Surrogate-model predictions

ML-predicted HSE run on zinc-blende AsGa [F-43m], nearest-neighbor B(Ga)–Ni(i) pair (remark: shallow levels aren't counted) finished: transition level above valence band (+1/0) = 0.2 eV
ML-estimated HSE run on wurtzite ZnO, K on Zn's site next to Ti on Zn's site finished: binding energy (positive if they attract) (between neutral defects) = 3.41 eV